# A fitted model's guesses for known or invented materials (not calculations)

ML-r2SCAN with HSE06 band edges gives interstitial H in Hf3N4 (I-43d) (in the growth that favours it most) (remark: further charges may be stable) a formation energy with the Fermi level at midgap of 1.92 eV.

ML-r2SCAN with HSE06 band edges predicts that a Ge dopant on an As site in As2 Pt1 Si3 (P1, No. 1) (defect formation energy minimized over growth conditions) (remark: further charges may be stable) has a formation energy with the Fermi level at midgap of 0.47 eV.

ML-r2SCAN+rVV10 with HSE06 band edges gives P on the Ga site in Be1 Ga1 P1 Se1 (R3m, No. 160) (defect formation energy minimized over growth conditions) (remark: further charges may be stable) a formation energy with the Fermi level at midgap of 2.13 eV.

an ML model of the study of a defect (r2SCAN+rVV10, against HSE06's band edges) gives Cl on Se's site in Sc2GeSe4 (Fd-3m) (remark: further charges may be stable) a ΔEf of the defect at midgap under optimal growth conditions for its formation of 0.91 eV.

an ML model of the study of a defect (r2SCAN, against HSE06's band edges) gives F at an interstitial site in Mg1 N2 Si1 (R-3m, No. 166) (remark: further charges may be stable) a ΔEf of the defect at midgap under optimal growth conditions for its formation of 6.72 eV.

ML-r2SCAN with HSE06 band edges predicts that a Zr dopant on a Sm site in F1 O1 Sm1 (P4/nmm, No. 129) (defect formation energy minimized over growth conditions) (remark: further charges may be stable) has a formation energy with the Fermi level at midgap of -0.37 eV.

ML-r2SCAN with HSE06 band edges gives a Sb dopant on a Ge site in Ge1 Si7 (P-43m, No. 215) (defect formation energy minimized over growth conditions) (remark: further charges may be stable) a formation energy with the Fermi level at midgap of 0.63 eV.

ML-r2SCAN+rVV10 with HSE06 band edges gives a vanadium dopant on a Hf site in Hf1 S3 Sn1 (Pnma, No. 62) (defect formation energy minimized over growth conditions) (remark: further charges may be stable) a formation energy with the Fermi level at midgap of 0.50 eV.

ML-r2SCAN+rVV10 with HSE06 band edges gives a missing Se atom in Mn1 Se2 Te2 Zn3 (P6_3/mmc, No. 194) (defect formation energy minimized over growth conditions) (remark: further charges may be stable) a formation energy with the Fermi level at midgap of 2.18 eV.

ML-r2SCAN with HSE06 band edges gives a F dopant on an O site in Ca1 O4 Sr3 (Cmmm, No. 65) (defect formation energy minimized over growth conditions) (remark: further charges may be stable) a formation energy with the Fermi level at midgap of -1.16 eV.

ML-r2SCAN+rVV10 with HSE06 band edges gives an In dopant on a Cd site in Cd1 Te1 (F-43m, No. 216) (defect formation energy minimized over growth conditions) (remark: further charges may be stable) a formation energy with the Fermi level at midgap of -0.05 eV.

ML-r2SCAN+rVV10 with HSE06 band edges predicts that a Tm dopant on a Te site in Cd3 Te4 Zn1 (I-42m, No. 121) (defect formation energy minimized over growth conditions) (remark: further charges may be stable) has a formation energy with the Fermi level at midgap of 3.03 eV.